Machine-learning estimates, not calculations

- baddeleyite-type hafnia, sodium–calcium complex (Na$_{\mathrm{Hf}}$–Ca$_{\mathrm{Hf}}$): surrogate HSE06 hybrid DFT binding energy (positive if they attract) (Fermi level at the host's own trapped hole's level) 0.51 eV